{"formula": "monoclinic Ti-Nb-Mn compound Ti3Nb2Mn5(011) surface", "sg": "Cm", "xc": "ML-DFT-r2SCAN", "work function Φ [eV]": 3.74}
{"formula": "monoclinic Ca2GaSbO6", "sg": "P2_1/c", "xc": "ML-DFT-HSE06", "estimated energy band gap [eV]": 4.31}
{"formula": "hexagonal TaHS2(10-10) surface", "sg": "P6_3/mmc", "xc": "ML-DFT-r2SCAN", "ionization potential (IP) [eV]": 6.06}
{"formula": "ZrSiTe–MoS2 monolayer interface", "xc": "ML-r²SCAN+rVV10 with HSE06 band edges", "remark": "this method failed a lab check", "Schottky barrier Φ_n [eV]": 0.81}
{"formula": "orthorhombic K5Na12Ag15I8Br24(010) surface", "sg": "Fmm2", "xc": "ML-r²SCAN+rVV10", "surface formation energy [J/m^2]": 0.26}
{"formula": "SrZrTeSeS", "sg": "Pnma", "xc": "ML-r²SCANh", "remark": "without LO-TO splitting", "highest-frequency Γ mode without LO–TO splitting [1/cm]": 345}
{"formula": "orthorhombic Zr-Sc-Nb compound Zr5Sc15Nb16", "sg": "Pnnm", "xc": "ML-DFT-r2SCAN", "shear modulus G [GPa]": 31.5}
{"formula": "MgSnAsP", "sg": "I212121", "case": "O on P's site", "xc": "ML-r²SCAN+rVV10 with HSE06 band edges", "remark": "further charges may be stable", "(0/+1) defect level above the top of the valence band [eV]": 0.59}